To the reader: each result here is what a machine-learned model estimates the named functional would give, not a calculation or measurement. Some random noise has been added.

Applied to the vacancy-dopant cluster Sn2V in silicon after capturing the Zn interstitial (remark: all defects neutral), ML-estimated hybrid DFT (HSE06) gives the incremental interstitial binding energy as 3.9 eV.
Here the binding energy of the added interstitial for one F atom in an interstitial position trapped by a vacant site bordered by four Se in substitutional positions in Ge (remark: all defects neutral) is given by ML-estimated hybrid DFT (HSE06) as 1.19 eV.
For Cr on Si's site next to Y on Ge's site in zinc-blende SiGe (F-43m, an ordered alloy), the binding energy for neutral pair from neutral constituents (> 0 is attractive) at the ML-estimated hybrid DFT (HSE06) level of theory is about 2.44 eV.
For the complex formed by a chromium-on-silicon substitution and a vanadium-on-germanium substitution in zinc-blende Si0.5Ge0.5 (F-43m, No. 216, chemically ordered alloy), the ML-estimated hybrid DFT (HSE06) binding energy (neutral defects, energy released on pairing) is about 2.89 eV.
If ML-estimated hybrid DFT (HSE06) is used for the Mn interstitial attached to the CV cluster in diamond cubic Si, the resulting attachment energy (one extra neutral interstitial joining a neutral cluster, positive if bound) is 4.3 eV.
We report the ML-estimated hybrid DFT (HSE06) total binding energy for a complex of one vacancy and one Al and one P on adjoining lattice sites in diamond cubic Si (Fd-3m) (remark: all defects neutral) as 3.86 eV.
With the ML-estimated hybrid DFT (HSE06) functional, the total vacancy-dopant binding energy for a cluster of one Mg and two N substituted next to a vacancy in diamond-cubic Ge (Fd-3m) (remark: all defects neutral) works out to 4.60 eV.
For a system consisting of the nickel-yttrium pair (Niᵢ–Y_Si) in zinc-blende Si₀.₅Ge₀.₅ (ordered mixed crystal), the ML-estimated hybrid DFT (HSE06) pairing energy (isolated defects minus complex) for neutral defects is 1.8 eV.
System: the palladium–carbon complex (Pd_Si–C_i) in zinc-blende SiGe (compositionally ordered alloy); functional: ML-estimated hybrid DFT (HSE06); binding energy (positive if they attract) (between neutral defects): 1.8 eV.
When the Ag–Hf complex (Ag_Si–Hf_Si) in diamond cubic silicon (Fd-3m, #227) is treated with ML-estimated hybrid DFT (HSE06), the binding energy for neutral defects (positive if bound) is about 1.1 eV.
The entry for the Mo-Cu pair (Mo(i)–Cu(Ge)) in germanium records the ML-estimated hybrid DFT (HSE06) binding energy (positive if they attract) (between neutral defects) as 1.9 eV.
Method: ML-estimated hybrid DFT (HSE06); property: interstitial trapping energy (energy before capture minus energy after, neutral charge states throughout); structure: Ti at an interstitial site bound to a vacancy decorated with one Se on adjacent substitutional sites in diamond-cubic Ge (Fd-3m); value: 2.6 eV.
The ML-estimated hybrid DFT (HSE06) prediction for the complex binding energy (> 0 is attractive) for neutral defects of Be on Si's site next to interstitial Mn in diamond cubic Si (Fd-3m) is about 2.71 eV.
If ML-estimated hybrid DFT (HSE06) is used for Mn on Si's site next to interstitial Ag in zinc-blende SiGe (F-43m, an ordered alloy), the resulting binding energy of the complex (neutral defects, > 0 is attractive) is 1.18 eV.
The table lists the ML-estimated hybrid DFT (HSE06) interstitial trapping energy for Al at an interstitial site trapped by the dopant-decorated vacancy Se4V in diamond cubic Si (Fd-3m) (remark: all defects neutral) as about 0.57 eV.
For reference, the ML-estimated hybrid DFT (HSE06) interstitial detachment energy (cost of moving the added interstitial far from the cluster, all species neutral) for the Mg4V complex in diamond cubic silicon (Fd-3m, #227) with an extra Ta atom between lattice sites attached is 3.3 eV.
